Calculated results with some random noise added

At the approximate HSE06 level, the nearest-neighbour configuration of the N_i defect and the Ti-on-Hf substitution in monoclinic HfO2 (P21/c) (remark: Ti_Hf–N_i can rearrange into a lower defect; N_i can rearrange into a lower defect) shows a binding energy of the pair in charge state -1 of -0.07 eV.